Neural-network predictions for materials that may not exist (not calculations).

When C$_{9}$H$_{12}$AuNO$_{5}$ (space group P$\bar{1}$, no. 2) is calculated with ML-r2SCAN+rVV10, the electron effective mass m* is 4.3 m_0.
We ran ML-r2SCAN+rVV10 with HSE06 band edges on monolayer MoSe2 on Mg(10-10) (remark: this method failed a lab check) and found that its electron Schottky barrier is 0.50 eV.
When the (001) surface of CaNi$_{4}$O$_{5}$ (space group C2, no. 5) is calculated with an ML model of the study of adsorption in HSE06 (starting from r2SCAN's structures), the E$_{ads}$(F) from HSE06 is -0.17 eV.
We ran ML-r2SCAN meta-GGA on Sc and Pt on each other's sites in Sc$_{2}$Pd$_{9}$Pt (space group P4/mmm, no. 123) (charge: 0) and found that its close anti-site pair energy is 0.22 eV.
We ran ML-r2SCAN meta-GGA on Zr3PdAl3As2 (space group P-62m) and found that its plasma frequency ω$_{p}$ is 2.87 eV.
When the point defect $\mathrm{V_{Sn}}^{0}$ in PbSnTe$_{2}$ (space group R3m, no. 160) (μ_Sn at the Sn-rich limit) is calculated with ML-r2SCAN+rVV10, the formation energy is 0.51 eV.
We ran ML-r2SCAN meta-GGA on Ca$_{2}$Rh$_{2}$Zr$_{3}$Ga (space group Immm, no. 71) and found that its plasma frequency ω$_{p}$ is 2.92 eV.
When Nb2Ni3Ge (space group P63/mmc) is calculated with ML-r2SCAN meta-GGA, the elastic shear modulus is 108 GPa.
We ran ML-HSE06 hybrid DFT on Cd$_{4}$MgAl$_{2}$Si$_{3}$O$_{14}$ (space group P$\bar{4}$m2, no. 115) and found that its clamped-ion dielectric permittivity ε(∞) is 3.05.
We ran ML-r2SCAN meta-GGA on the (100) surface of Ca$_{6}$Al$_{2}$In$_{2}$Po$_{9}$O$_{30}$ (space group C2, no. 5) and found that its γ$_{surf}$ is 0.76 J m-2.
We ran ML-r2SCAN meta-GGA on Zn$_{8}$In$_{2}$SiNi$_{3}$Rh$_{4}$ (space group P4/mmm, no. 123) and found that its predicted electronic band gap is 0.00 eV.
We ran ML-r2SCAN meta-GGA on Mg$_{4}$ZrZn$_{5}$ (space group P4/mmm, no. 123) and found that its plasma frequency ω$_{p}$ is 5.42 eV.
We ran ML-r2SCAN meta-GGA on Na$_{14}$Hf$_{3}$W$_{11}$O$_{46}$ (space group R$\bar{3}$m, no. 166) and found that its predicted electronic band gap is 4.49 eV.
When a dilute Ge solute in Cu (space group I-43m) is calculated with ML-r2SCAN meta-GGA, the solution energy relative to the elemental solute is -0.03 eV.
We ran ML-RPBE on the (100) surface of CdAl2Se4 (space group Fd-3m) and found that its N adsorption energy (RPBE) is 1.79 eV.
We ran ML-HSE06+SOC on the interface of AlP$_{0.875}$As$_{0.125}$ with GaAs on AlP(001) (remark: this method failed a lab check) and found that its barrier height for electrons going from AlAs$_{0.125}$P$_{0.875}$ to GaAs is 0.52 eV.
We ran ML-HSEsol on BeO (space group P63mc) and found that its ε(0) is 6.8.
When the (110) surface of AgCuSb$_{2}$S$_{4}$ (space group Pmc2$_{1}$, no. 26) is calculated with ML-r2SCAN meta-GGA, the γ$_{surf}$ is 0.28 J m-2.
When C$_{16}$H$_{11}$AsOS (space group P$\bar{1}$, no. 2) is calculated with ML-r2SCAN+rVV10, the hole effective mass is 8.2 m_0.
When Tl (0001) deposited on Y$_{2}$Si$_{2}$O$_{7}$ (110) (thortveitite type) is calculated with ML-r2SCAN+rVV10 with HSE06 band edges, the electron Schottky barrier is 2.32 eV.
We ran ML-r2SCAN meta-GGA on Ti$_{6}$Pt$_{8}$Mn$_{15}$ (space group Imm2, no. 44) and found that its predicted electronic band gap is 0.00 eV.
When Y$_{3}$Al$_{2}$In$_{5}$SiO$_{17}$ (space group Cmcm, no. 63) is calculated with ML-r2SCAN meta-GGA, the ε(0) is 15.2.
We ran ML-r2SCAN+rVV10 on trigonal BaZnO$_{2}$ (01$\bar{1}$2) deposited on rhombohedral ZnSnF$_{6}$ (01$\bar{1}$2) (remark: this method failed a lab check) and found that its work of interfacial separation is 1.58 J m-2.
When bilayer SnCPH3O3 is calculated with ML-r2SCAN+rVV10 (remark: this method failed a lab check), the interlayer separation energy is 0.205 J m-2.